Source of all values: a machine-learned model estimating the named method's output, not calculations or measurements. Some random noise has been added.

The surrogate HSE06 number for the binding energy (energy released when two neutral defects form a neutral pair) of SiGe containing the Br-on-Si substitution and Ag on the Ge sublattice as nearest neighbours is 2.53 eV.
The surrogate HSE06 result for the interstitial binding energy (relative to the existing neutral cluster and a distant neutral interstitial, positive if bound) of the vacancy-dopant cluster N4V in Si after capturing one Na atom in an interstitial position is about 3.2 eV.
Surrogate HSE06 predicts the neutral-state binding energy for SiGe containing a single Al atom replacing Si and the Si monovacancy as nearest neighbours to be 0.41 eV.
The surrogate HSE06 neutral-interstitial binding energy for a single Se3V defect in Si (Fd-3m) with the B_i defect attached is 1.4 eV.
In the case of the complex formed when Au at an interstitial site joins the Sn3V cluster in germanium, the trapping energy (energy released when the neutral cluster binds one more neutral interstitial) from surrogate HSE06 is about 3.3 eV.
The surrogate HSE06 association energy (energy released on pairing, with all species neutral) for the 1NN complex of the Ta_i defect with B occupying one Ge site in SiGe (F-43m) is 1.1 eV.
Evaluating the sequential binding energy (energy with which the preformed neutral cluster holds one further neutral interstitial) for the Sn4V complex in germanium after capturing an extra B atom between lattice sites with surrogate HSE06 gives 4.5 eV.
We report the surrogate HSE06 total binding energy for a vacancy whose nearest neighbours include two As and two P in Si (Fd-3m) (remark: all defects neutral) as about 7.02 eV.
For a system consisting of a complex of the Mo interstitial and substitutional Sr on the Ge site at nearest-neighbour separation in germanium, the surrogate HSE06 defect binding energy (pair and separate parts all uncharged, positive means bound) is about 2.38 eV.
For SiGe, ordered as zinc blende (the real alloy is random) containing the Mn_Si substitutional defect and the F interstitial as nearest neighbours (remark: all defects neutral), we find the surrogate HSE06 binding energy to be 1.5 eV.
Entry for the vacancy-centred Te3GaV cluster in Si (Fd-3m) (remark: all defects neutral): surrogate HSE06 total vacancy-dopant binding energy = 9.8 eV.
As for Mg on a host lattice site adjacent to Fe substituting for Si in silicon, the binding energy (energy released when two neutral defects form a neutral pair) with surrogate HSE06 comes out at about 0.95 eV.
